ML-DFT (r2SCAN) predicts that a neutral Rh vacancy in Rh3S8 (space group R-3) (Rh-rich) has a formation energy without structural relaxation of 2.39 eV. ML-DFT (r2SCAN) predicts that the neutral V_{Ga} defect in ordered Ti2Ga2.5Al0.5 (space group P4/m) (Ga-rich growth conditions) has a formation energy without structural relaxation of 1.95 eV. ML-DFT (r2SCAN) predicts that the neutral V_{Zn} defect in Bi2ZnO4 (space group Cc) (Zn-rich growth conditions) has a formation energy without structural relaxation of 6.3 eV. ML-DFT (r2SCAN) predicts that a neutral In vacancy in Co3In (space group Pm-3m) (In-rich) has a formation energy without structural relaxation of 1.85 eV. ML-DFT (r2SCAN) predicts that the neutral V_{Ba} defect in BaAgP3O9 (space group P212121) (Ba-rich growth conditions) has a formation energy without structural relaxation of 11.2 eV. ML-DFT (r2SCAN) gives the neutral V_{In} defect in Sc6CuIn2 (space group P-62m) (In-rich growth conditions) a formation energy without structural relaxation of 3.02 eV. ML-DFT (r2SCAN) predicts that the neutral V_{Co} defect in Co3Hf2S2 (space group R-3m) (Co-rich growth conditions) has a formation energy without structural relaxation of 0.82 eV. ML-r2SCAN+rVV10 gives the neutral V_{S} defect in WOsS4 (space group Cmm2) (S-rich growth conditions) a formation energy without structural relaxation of 3.45 eV. ML-DFT (r2SCAN) gives the neutral V_{S} defect in Ca3Al4S9 (space group P-1) (S-rich growth conditions) a formation energy without structural relaxation of 4.27 eV. ML-r2SCAN+rVV10 predicts that the neutral V_{Ta} defect in KTa2F12 (space group Cm) (Ta-rich growth conditions) has a formation energy without structural relaxation of 20.4 eV. ML-DFT (r2SCAN) predicts that a neutral Ru vacancy in RuPd (space group Pm-3m) (Ru-rich) has a formation energy without structural relaxation of 1.26 eV. ML-DFT (r2SCAN) gives the neutral V_{La} defect in La4MgAl (space group F-43m) (La-rich growth conditions) a formation energy without structural relaxation of 1.64 eV.